Values estimated by a neural network for possibly hypothetical materials

HfLuSiOx glass (Hf:Lu:Si = 70:17:13)
functional: ML-r2SCAN meta-GGA
remark: a learned potential made the glass
total dielectric constant (electronic + ionic): 15.9

Ag4SeO5 (C2/c), (100) surface
functional: ML-r2SCAN meta-GGA
ionisation energy: 5.66 eV

Y7Ti7Bi2O24 (P-1, #2), neutral O-site vacancy, O-rich
functional: ML-r²SCAN+U
E_f: 5.85 eV

In0.875Ga0.125As/In0.25Ga0.75Sb on InP(001)
functional: ML-HSE06 + SOC
remark: this method failed a lab check
conduction band offset of In0.25Ga0.75Sb with respect to In0.875Ga0.125As: 0.87 eV